Formula & Symmetry & Method & Absorptive part of the interband relative permittivity at 1 eV \\
\hline
Sr2Ca3Mn10 & P-31m & ML-r²SCAN & 30.2 \\
Os₁₂VHf₃ & P4/mmm, no. 123 & ML-r²SCAN & 44.7 \\
Pt₂Ag₁₃Ba & Pmma, no. 51 & ML-r²SCAN & 36.9 \\
AuYSi & P2₁/c, no. 14 & ML-r²SCAN & 24.8 \\
Y₂₄LaBa₂ & I4/mmm, no. 139 & ML-r²SCAN & 32.0 \\
CdSr₃Ba & Pm-3m, no. 221 & ML-r²SCAN & 25.2 \\
Sn₆Be₆Ba & Immm, no. 71 & ML-r²SCAN & 42.0 \\
AlMgCa₂ & Amm2, no. 38 & ML-r²SCAN & 32.3 \\
AlV₂Ti & F-43m, no. 216 & ML-r²SCAN & 23.7 \\
TiNi5In4 & P4/mmm & ML-r²SCAN & 22.1 \\
CuSbAs₂ & Pmn2₁, no. 31 & ML-r²SCAN & 17.3 \\
CaPt6Ga4 & R-3m & ML-r²SCAN & 37.4 \\
BiGa₃In₂Mn₃ & P3m1, no. 156 & ML-r²SCAN & 59 \\
SnZn₅Sr₆ & Cmmm, no. 65 & ML-r²SCAN & 26.1 \\
Pt₄Ag₃Ni₄Fe & I4mm, no. 107 & ML-r²SCAN & 45.8 \\
AlNiFeTi & F-43m, no. 216 & ML-r²SCAN & 27.1 \\
Rh₄Cu₆La & P-6m2, no. 187 & ML-r²SCAN & 50.7 \\
Hf3PtIn3Ge2 & P-62m & ML-r²SCAN & 31.6 \\
Ni₂PdIrSr & I-4m2, no. 119 & ML-r²SCAN & 38.1 \\
Sn₂Ag₆ON & Fm-3m, no. 225 & ML-r²SCAN & 15.5 \\
Pt₃GeSe₅ & R-3m, no. 166 & ML-r2SCAN+rVV10 & 28.4 \\
CaZn2In & Pmma & ML-r²SCAN & 32.5 \\
Ga₈Zn₃Ba₃ & Immm, no. 71 & ML-r²SCAN & 38.4 \\
AlPt₃Ni₄ & P4/mmm, no. 123 & ML-r²SCAN & 48.5 \\